* ReWNb₂ (Fm-3m), (100)-oriented surface: ML-r²SCAN+rVV10 work function φ 3.72 eV
* TiTb₃ (Pm-3n), (310)-oriented surface: ML-r²SCAN work function φ 3.11 eV
* InSb/In0.1875Ga0.8125As0.4375Sb0.5625 on CdTe(001): ML-HSE06 + SOC (remark: this method failed a lab check) conduction band step from InSb to In₀.₁₈₇₅Ga₀.₈₁₂₅As₀.₄₃₇₅Sb₀.₅₆₂₅ -0.37 eV
* ZrLi₅Cl₁₃ (P222₁): ML-r²SCAN+rVV10 estimated electronic band gap 2.10 eV
* amorphous SiO₂/HfO₂ interface modified by an oxide layer of 75 at.% Ac and 25 at.% Pm on a cation basis: ML-r²SCAN (remark: a learned potential made the glass; this method failed a lab check; the HfO2 is largely crystalline) ΔV_T -0.587 V
* monolayer Bi₂Te₃ contacted by Pt(110): ML-r²SCAN+rVV10 with HSE06 band edges (remark: this method failed a lab check) barrier height Φ_Bn -0.45 eV
* Cu₄PtLa (F-43m): ML-r²SCAN plasma energy ħω_p 4.07 eV
* CaY/amorphous ZrO₂ stack: ML-r²SCAN (remark: a learned potential made the glass; this method failed a lab check) EWF 3.55 eV
* Au(100)/PbSe(100): ML-r²SCAN+rVV10 (remark: this method failed a lab check) work of separation (WoS) 1.06 J m⁻²
* junction between LaAlO₃ and KTaO₃ (substrate: YAlO₃(001)): an ML model of a dielectric-dependent hybrid + SOC (remark: this method failed a lab check) conduction band step from LaAlO₃ to KTaO₃ -2.00 eV
* Zn₂SiO₄ (Imma), (110)-oriented surface, from the bulk band edges: ML-r²SCAN ionization energy 6.55 eV
* InYCaSrTe₄ (P2/m): ML-r²SCAN isotope-pure κ_ph at T = 300 K, averaged over directions (BTE, r2SCAN) 1.69 W/mK